These notes report only estimates from a machine-learned model of what the named methods would give, not calculations or measurements. Some random noise has been added.

Checked the estimated r2SCAN interfacial segregation energy (energy at the preferred interface site, taking the semiconductor interior as zero) for As at a site normally held by Si at the interface between Mo2C and Si(110) (remark: an idealized interface) and got about -1.03 eV.
This section concerns an overlayer of Ag(001) on Ti-ended Mn5Si3-type Ti5Si3(0001) with 1.4e15 F atoms per square centimetre at the buried interface (remark: not checked against measurements), whose work of separation (relaxed separated slabs minus the joined interface, per unit area, with the impurity on its preferred side) in estimated r2SCAN is 0.2 J/m².
Turning to the B_i defect at the Si(001) face beneath a layer of amorphous Ga0.7La0.3O1.5 (remark: an idealized interface; a learned potential made the glass), the estimated r2SCAN interface segregation energy (lowest-energy interface site minus semiconductor bulk site) amounts to -3.1 eV.
Method: estimated r2SCAN; property: bulk-to-interface segregation energy; structure: vanadium at an interstitial site sitting between the amorphous Si0.9Ge0.1O2 film and the Si(001) surface (remark: an idealized interface; a learned potential made the glass); value: about -0.1 eV.
Our estimated HSE06 estimate of the trapping energy (energy released when the neutral cluster binds one more neutral interstitial) for interstitial Cr trapped by the vacancy-centred SiV cluster in Ge (Fd-3m) is 3.2 eV.
In estimated r2SCAN, the best-site segregation energy associated with Ge on a host lattice site at the interface between ScP (relaxed from COD 2310238) and Si(001) (remark: an idealized interface) is 0.1 eV.
